1. Nb$_{9}$TiO$_{25}$ [C2]: ML-r²SCAN+U ħω_p 0.59 eV
2. Ca$_{2}$PtAu$_{3}$Al$_{4}$ [R-3]: ML-r2SCAN ħω_p 4.52 eV
3. Y$_{3}$Ta$_{10}$Co$_{4}$Pt$_{2}$Rh$_{8}$ [P-3m1]: ML-r2SCAN ħω_p 2.20 eV
4. Pt$_{9}$Au$_{2}$Zn [P4/mmm]: ML-r2SCAN ħω_p 5.60 eV
5. NbMoSn2 [P21]: ML-r2SCAN ħω_p 2.53 eV
6. Ca$_{4}$Zn$_{2}$O [P2$_{1}$/m]: ML-r²SCAN+rVV10 ħω_p 2.82 eV
7. Ho$_{6}$Fe$_{2}$Bi$_{2}$IrRh$_{2}$ [P-3m1]: ML-r2SCAN ħω_p 2.43 eV
8. Ti$_{3}$ZnMg [C2/m]: ML-r2SCAN ħω_p 1.98 eV
9. Hf$_{6}$CrNi$_{15}$Ge$_{4}$As$_{4}$ [R-3m]: ML-r²SCAN+rVV10 ħω_p 2.04 eV
10. NiSi$_{2}$Sb$_{3}$ [Imm2]: ML-r2SCAN ħω_p 3.25 eV
11. HfZr$_{3}$Al$_{2}$Fe$_{12}$Pd$_{6}$ [P1]: ML-r2SCAN ħω_p 2.57 eV
12. La2PSi [Amm2]: ML-r2SCAN ħω_p 2.75 eV